## SrPdRu (space group Imma, #74)
ML-r²SCAN results
predicted bandgap: 0.0 eV

## In<sub>4</sub>Ga<sub>2</sub>CuAs<sub>4</sub>Se<sub>4</sub> (space group P2<sub>1</sub>, #4)
ML-TASK results
predicted bandgap: 0.0 eV

## Mn<sub>3</sub>RuO<sub>8</sub> (space group C2/m, #12)
ML-r2SCAN+U+rVV10 results
predicted bandgap: 0.2 eV

## KAgMoO<sub>4</sub> (space group Pnma, #62)
ML-r²SCAN results
predicted bandgap: 3.0 eV